# ML estimates for real and hypothetical materials (not simulated directly)

Task: estimate the ML-r2SCAN result for the (100) surface of Li2MgSiTe4 (P213).
Answer: ionisation energy 5.6 eV

Task: estimate the ML-r2SCAN result for a (10$\bar{1}$4)-oriented rhombohedral MgB$_2$O$_2$ surface (R$\bar{3}$m).
Answer: ionisation energy 3.6 eV

Task: estimate the ML-r2SCAN+rVV10 result for a (010)-oriented monoclinic Be$_3$TeO$_2$ surface (Cc).
Answer: ionisation energy 5.6 eV

Q: What does ML-r2SCAN give for a (101)-oriented tetragonal Sb$_2$CaO$_4$ surface (P4/ncc)?
A: The ionisation energy is 5.4 eV.